| crystal | symmetry | theory | ΔH$_{f}$ [eV atom⁻¹] |
|---|---|---|---|
| Cs$_{3}$BrCl$_{2}$ | P-3m1, no. 164 | ML-r2SCAN+rVV10 | -2.2 |
| W4Te11SeO48 | P-1 | ML-HSE06 | -1.1 |
| CuAgSe$_{2}$ | C2/m, no. 12 | ML-r2SCAN+rVV10 | -0.1 |
| Rh$_{8}$Ag$_{3}$Y | R3m, no. 160 | ML-r2SCAN | -0.1 |